These calculated values have been blurred a little, so none is exact.

The predicted metastable transition level ε(−2/−1) measured down from the CBM for Y substituting for Zr neighboring La substituting for Zr in HfZrO4 (Pc, alloy with ordered site occupancy), using approximate HSE, is about 4.19 eV.
Within the approximate HSE approximation, the metastable transition level ε(−2/−1) measured down from the CBM for Mg substituting for Hf neighboring Al substituting for Hf in o-HfO2 (Pca2_1) (remark: the host may rearrange around Al_Hf–Mg_Hf(-1)) takes the value 3.92 eV.
Going by approximate HSE, the metastable transition level ε(−2/−1) measured down from the CBM for a missing Ga atom neighboring Sn substituting for Ga in InGaZnO4 (P2/m, alloy with ordered site occupancy) should be about 1.7 eV.
The metastable transition level ε(+1/+2) measured down from the CBM that approximate HSE assigns to F substituting for O neighboring Cl substituting for O in α-Al2O3 (R-3c) is about 0.87 eV.
If approximate HSE is used for Cu in an interstitial position neighboring Lu substituting for Hf in monoclinic HfO2 (P2_1/c), the resulting metastable transition level ε(−1/0) measured down from the CBM is 0.46 eV.
For H in an interstitial position in α-quartz GeO2 (P3_121), the metastable transition level ε(0/+1) measured down from the CBM expected from approximate HSE is about 0.11 eV.
We report the approximate HSE metastable transition level ε(+4/+5) measured down from the CBM for Ge substituting for Ga neighboring C substituting for O in β-Ga2O3 (C2/m) (remark: C_O–Ge_Ga(+5) may not be converged; the host may rearrange around C_O–Ge_Ga(+5)) as about 2.5 eV.
Our approximate HSE estimate of the metastable transition level ε(0/+1) measured down from the CBM for a vacancy of N next to interstitial H in beta-Si3N4 (P63/m) (remark: the host may rearrange around v_N–H_i(0)) is about 4.95 eV.
Approximate HSE puts the metastable transition level ε(0/+1) measured down from the CBM for a missing O atom neighboring Ga substituting for Sn in alpha-SnO (P4/nmm) at about -0.27 eV.
The approximate HSE number for the metastable transition level ε(−1/0) measured down from the CBM of Sr substituting for Hf neighboring Mg substituting for Hf in monoclinic HfO2 (remark: the host may rearrange around Mg_Hf–Sr_Hf(0)) is 5.12 eV.
